These calculated values have been blurred a little, so none is exact

Within approximate DFT-HSE06, In on Hf's site next to Sc on Hf's site in monoclinic HfO2 (space group P21/c) is found to have a binding energy (positive if they attract) (In_Hf(0) + Sc_Hf(0) → In_Hf–Sc_Hf(0)) of 0.41 eV.

Within approximate DFT-HSE06, N on As's site next to interstitial H in zinc-blende GaAs (space group F-43m) is found to have a binding energy (positive if they attract) (Fermi level at mid-gap) of 1.65 eV.

A fluorine–boron defect pair (FO–BMg) in MgO was studied in approximate DFT-HSE06 (remark: B_Mg–F_O can rearrange into a lower defect; some electrons of B_Mg(-2) may be the host's own), where its binding energy (positive if they attract) (Fermi level at the conduction band's bottom) equals 1.66 eV.

An oxygen–vacancy defect pair (O_i–Vac_Si) in Si was studied in approximate DFT-HSE06, where its binding energy (positive if they attract) (v_Si(+1) + O_i(0) → v_Si–O_i(+1)) equals 1.7 eV.

The complex formed by a vanadium-on-silicon substitution and a fluorine-on-carbon substitution in 4H-SiC was studied in approximate DFT-HSE06, where its binding energy (positive if they attract) (Fermi level at mid-gap) equals 1.02 eV.

Within approximate DFT-HSE06, Mn on Ga's site next to Sn on Ga's site in wurtzite GaN (space group P63mc) is found to have a binding energy (positive if they attract) (between neutral defects) of 1.99 eV.

A lanthanum–gallium defect pair (LaZr–GaZr) in monoclinic ZrO2 (space group No. 14) was studied in approximate DFT-HSE06 (remark: the host may rearrange around Ga_Zr–La_Zr(0)), where its binding energy (positive if they attract) (between neutral defects) equals 1.61 eV.

A germanium–beryllium defect pair (GeAl–BeAl) in AlN was studied in approximate DFT-HSE06, where its binding energy (positive if they attract) (between neutral defects) equals 4.63 eV.

A vacancy–carbon defect pair (VMo–CS) in 2H-MoS2 (space group No. 194) was studied in approximate DFT-HSE06 (remark: C_S–v_Mo can rearrange into a lower defect), where its binding energy (positive if they attract) (Fermi level at the valence band's top) equals 2.57 eV.

Li on Be's site next to Li on Be's site in wurtzite BeO (space group P63mc) was studied in approximate DFT-HSE06, where its binding energy (positive if they attract) (Li_Be(-1) + Li_Be(0) → Li_Be–Li_Be(-1)) equals 0.31 eV.

A sulfur–carbon defect pair (SO–CO) in monoclinic Ga2O3 was studied in approximate DFT-HSE06 (remark: C_O–S_O(+6) may not be converged; the host may rearrange around C_O–S_O(+6); C_O(+5) may not be converged; S_O(+4) may not be converged; the host may rearrange around S_O(+4)), where its binding energy (positive if they attract) (Fermi level at the host's own trapped hole's level) equals -3.25 eV.

Within approximate DFT-HSE06, an oxygen–germanium defect pair (O_i–Ge_Si) in alpha-quartz SiO2 (space group No. 154) is found to have a binding energy (positive if they attract) (Fermi level at the valence band's top) of 0.94 eV.

A zinc–indium defect pair (ZnSn–InSn) in rutile SnO2 was studied in approximate DFT-HSE06 (remark: the host may rearrange around In_Sn–Zn_Sn(-1)), where its binding energy (positive if they attract) (Fermi level at mid-gap) equals 0.31 eV.

La on Al's site next to a vacancy of O in α-Al2O3 (space group R-3c) was studied in approximate DFT-HSE06, where its binding energy (positive if they attract) (La_Al(0) + v_O(0) → La_Al–v_O(0)) equals 1.47 eV.

A hydrogen–silicon defect pair (H_i–Si_Al) in AlAs was studied in approximate DFT-HSE06, where its binding energy (positive if they attract) (Si_Al(+1) + H_i(+1) → Si_Al–H_i(+2)) equals -0.72 eV.

An oxygen–carbon defect pair (O_i–C_Si) in beta-Si3N4 was studied in approximate DFT-HSE06 (remark: some electrons of C_Si–O_i(-6) may be the host's own; C_Si–O_i(-6) may not be converged; C_Si–O_i can rearrange into a lower defect; C_Si(-4) can rearrange into a lower defect; some electrons of C_Si(-4) may be the host's own; C_Si(-4) may not be converged; the host may rearrange around O_i(-2)), where its binding energy (positive if they attract) (C_Si(-4) + O_i(-2) → C_Si–O_i(-6)) equals -1.61 eV.

Al on Hf's site next to Sr on Hf's site in HfZrO4 (space group Pc) (an ordered alloy) was studied in approximate DFT-HSE06, where its binding energy (positive if they attract) (Al_Hf(-1) + Sr_Hf(-2) → Al_Hf–Sr_Hf(-3)) equals -0.41 eV.

A titanium–tin defect pair (TiIn–SnIn) in cubic In2O3 was studied in approximate DFT-HSE06, where its binding energy (positive if they attract) (Fermi level at the conduction band's bottom) equals -0.07 eV.

A niobium–magnesium defect pair (NbTi–MgTi) in anatase TiO2 was studied in approximate DFT-HSE06, where its binding energy (positive if they attract) (between neutral defects) equals 2.23 eV.

Within approximate DFT-HSE06, a gallium–arsenic divacancy (VGa–VAs) in CuAu-I ordered In0.5Ga0.5As (space group No. 115) (alloy with ordered site occupancy) (remark: v_Ga can rearrange into a lower defect) is found to have a binding energy (positive if they attract) (v_As(+1) + v_Ga(-3) → v_As–v_Ga(-2)) of 2.12 eV.

A lanthanum–boron defect pair (LaHf–BSi) in zircon-type HfSiO4 was studied in approximate DFT-HSE06, where its binding energy (positive if they attract) (B_Si(0) + La_Hf(-1) → B_Si–La_Hf(-1)) equals 0.6 eV.

Mg on C's site next to S on C's site in C (space group Fd-3m) was studied in approximate DFT-HSE06, where its binding energy (positive if they attract) (Mg_C(-1) + S_C(+2) → Mg_C–S_C(+1)) equals 4.21 eV.

A rhenium–chlorine defect pair (ReW–ClSe) in 2H-WSe2 was studied in approximate DFT-HSE06 (remark: the donor level of Re_W is probably too deep), where its binding energy (positive if they attract) (Cl_Se(+1) + Re_W(+1) → Cl_Se–Re_W(+2)) equals -0.61 eV.

Within approximate DFT-HSE06, an aluminum–silver defect pair (AlZn–AgZn) in ZnO is found to have a binding energy (positive if they attract) (Ag_Zn(0) + Al_Zn(+1) → Ag_Zn–Al_Zn(+1)) of 0.26 eV.